Machine-learning estimates for materials that may not exist:

Compound, Space group, System, Method, Result
CaCu2P2(001), I4/mmm, -, an ML model of the study of adsorption in HSE06 (starting from r2SCAN's structures), CO adsorption energy (HSE06) -0.69 eV
Ba3Ca3Zn2Sb4N12(100), P2_1, -, "ML-BEEF-vdW, on RPBE's structures", energy of adsorption Ead of oxygen at the BEEF-vdW level 0.68 eV
CePdTe(100), P2_13, -, ML-RPBE, RPBE adsorption energy of CO -0.79 eV
Cr3TiC2(0001), P6_3/mmc, -, ML-r2SCAN meta-GGA, E_ads(H) from r2SCAN -1.14 eV
Ti5C4N(0001), R-3m, -, ML-RPBE, RPBE-calculated nitrogen adsorption energy ΔE_N* -0.82 eV
NbVWRu, F-43m, (111) surface, an ML model of the study of adsorption in HSE06 (starting from r2SCAN's structures), CO adsorption energy (HSE06) -2.56 eV
Mg18U3ZnNi3Pt2(130), Cmcm, -, ML-r2SCAN meta-GGA, E_ads(F) from r2SCAN -2.63 eV
Fe3Ir7(110), C2/m, -, ML-RPBE, RPBE-calculated hydrogen adsorption energy ΔE_H* -0.46 eV